## Cs$_{2}$RbLuF$_{6}$ (Fm-3m), Lu vacancy defect
ML-HSE06 results
remark: further charges may be stable
(+/0) CTL above the VBM: 1.3 eV